Neural-network predictions for real and hypothetical materials (not calculations)

[ML-r²SCAN+rVV10] P42/m La2Pd2O5(110) on F-43m InP(110) (remark: this method failed a lab check): work of separation = 1.1 J/m²
[ML-r²SCAN+rVV10] ZrN(100)/Nb3Al2C(100) stack (remark: this method failed a lab check): work of separation = 3.0 J/m²
[ML-r²SCAN+rVV10] Pm-3m PbTiO3(100) on Pnma BiF3(010) (remark: this method failed a lab check): work of separation = 1.2 J/m²
[ML-r²SCAN+rVV10] Rb2TeCl6(111)/Pt(111) stack (remark: this method failed a lab check): work of separation = 0.7 J/m²